At the ML-r2SCAN+rVV10 level, glassy Al–Si–Te–Se (16 at.% Al, 22 at.% Si, 19 at.% Te and 43 at.% Se) (remark: a learned potential made the glass) shows a Young's modulus of 21.6 GPa.
At the ML-r2SCAN+rVV10 level, glassy Hf0.75Ti0.18La0.07Ox (remark: a learned potential made the glass) shows a Young's modulus of 139 GPa.
According to ML-r2SCAN+rVV10, glassy Zr0.51Nb0.23In0.15Ba0.11Ox (remark: a learned potential made the glass) has a Young's modulus of 102 GPa.
According to ML-r2SCAN+rVV10, glassy Ti0.48Ta0.22Zr0.19Al0.11Ox (remark: a learned potential made the glass) has a Young's modulus of 119 GPa.
At the ML-r2SCAN+rVV10 level, amorphous Si93Fe7 oxynitride with 83% N (remark: a learned potential made the glass) shows a Young's modulus of 226 GPa.
According to ML-r2SCAN+rVV10, glassy Bi-Ba-Al-O-N (cation ratio Bi:Ba:Al = 77:19:4, N/(N+O) = 0.1) (remark: a learned potential made the glass) has a Young's modulus of 36.7 GPa.
At the ML-r2SCAN+rVV10 level, glassy Ge–Se–S (53 at.% Ge, 37 at.% Se and 10 at.% S) (remark: a learned potential made the glass) shows a Young's modulus of 34.5 GPa.
At the ML-r2SCAN+rVV10 level, glassy Zr–As–Sb–Se (45 at.% Zr, 10 at.% As, 24 at.% Sb and 21 at.% Se) (remark: a learned potential made the glass) shows a Young's modulus of 69 GPa.
According to ML-r2SCAN, melt-quenched amorphous Fe–Co–Ta–B (51 at.% Fe, 24 at.% Co, 4 at.% Ta and 21 at.% B) (remark: a learned potential made the glass; the modulus is about 15% above a fully relaxed glass's) has a Young's modulus of 181 GPa.
According to ML-r2SCAN+rVV10, glassy Si0.57P0.2B0.13Y0.1Ox (remark: a learned potential made the glass) has a Young's modulus of 58 GPa.
At the ML-r2SCAN+rVV10 level, glassy Ge–Sb–Se–S (25 at.% Ge, 19 at.% Sb, 52 at.% Se and 4 at.% S) (remark: a learned potential made the glass) shows a Young's modulus of 21.4 GPa.
According to ML-r2SCAN+rVV10, glassy HfPMgOx (Hf:P:Mg = 93:4:3) (remark: a learned potential made the glass) has a Young's modulus of 146 GPa.
According to ML-r2SCAN+rVV10, glassy Al–Te–Se (24 at.% Al, 39 at.% Te and 37 at.% Se) (remark: a learned potential made the glass) has a Young's modulus of 23.1 GPa.
At the ML-r2SCAN+rVV10 level, glassy silicon-carbon-nitrogen (38 at.% Si, 56 at.% C and 6 at.% N, 2.501 g/cm3) (remark: a learned potential made the glass) shows a Young's modulus of 217 GPa.
According to ML-r2SCAN+rVV10, amorphous Al10Se90 (remark: a learned potential made the glass) has a Young's modulus of 13.8 GPa.
At the ML-r2SCAN level, glassy Zr–N–H (41 at.% Zr, 16 at.% N and 43 at.% H) (remark: a learned potential made the glass; the modulus is about 15% above a fully relaxed glass's) shows a Young's modulus of 128 GPa.
At the ML-r2SCAN+rVV10 level, glassy silicon-carbon-nitrogen (46 at.% Si, 44 at.% C and 10 at.% N, 3.019 g/cm3) (remark: a learned potential made the glass) shows a Young's modulus of 320 GPa.
According to ML-r2SCAN+rVV10, glassy Zn–H (94 at.% Zn and 6 at.% H, 2.188 g/cm3) (remark: a learned potential made the glass) has a Young's modulus of 78 GPa.
At the ML-r2SCAN level, melt-quenched amorphous Co–W–Zr (73 at.% Co, 16 at.% W and 11 at.% Zr) (remark: a learned potential made the glass; the modulus is about 15% above a fully relaxed glass's) shows a Young's modulus of 158 GPa.
At the ML-r2SCAN+rVV10 level, glassy Si0.49Ba0.27Mg0.24Ox (remark: a learned potential made the glass) shows a Young's modulus of 64 GPa.
According to ML-r2SCAN, melt-quenched amorphous Zr–Ti–Ni (78 at.% Zr, 19 at.% Ti and 3 at.% Ni) (remark: a learned potential made the glass; the modulus is about 15% above a fully relaxed glass's) has a Young's modulus of 65 GPa.
At the ML-r2SCAN+rVV10 level, glassy Si0.656C0.229N0.115:H (4 at.% H, 2.263 g/cm3) (remark: a learned potential made the glass) shows a Young's modulus of 131 GPa.
According to ML-r2SCAN+rVV10, glassy In–Ge–Te (42 at.% In, 26 at.% Ge and 32 at.% Te) (remark: a learned potential made the glass) has a Young's modulus of 38.5 GPa.
According to ML-r2SCAN+rVV10, glassy Sn–Hf–N–H (34 at.% Sn, 32 at.% Hf, 22 at.% N and 12 at.% H, 2.905 g/cm3) (remark: a learned potential made the glass) has a Young's modulus of 142 GPa.